compound, symmetry, case, functional, remark, result
"β-AlGa0.75In0.25O3/β-Ga0.5Al1.5O3 heterostructure, coherently strained to (010)-oriented β-Ga2O3", -, -, an ML model of a dielectric-dependent hybrid+SOC, this method failed a lab check, hole barrier from the first layer into the second 0.05 eV
Sc2WO6, P42/mnm, -, ML-r2SCAN+U, -, estimated band gap 3.00 eV
TmScO3, C2/c, -, ML-r²SCAN, -, static permittivity 18.5
BaY2Te4, "Pnma, orthorhombic", tellurium vacancy, ML-r2SCAN+rVV10 with HSE06 band edges, further charges may be stable, transition level above valence band (+1/0) 1.37 eV
melt-quenched amorphous 65.9SiO2-24.2CaO-9.9Y2O3 (mol%), -, -, ML-r2SCAN+rVV10, a learned potential made the glass, Young's modulus 77 GPa
SnPa3V5Si3O28, "P1, triclinic", -, ML-r²SCAN, -, shear modulus 28.1 GPa
C11H14N4O9Zn, "P-1, triclinic", -, ML-r2SCAN+rVV10, -, estimated band gap 2.86 eV
Sc2AsSe, "R-3m, rhombohedral", -, ML-r2SCAN+rVV10, -, bulk modulus 92 GPa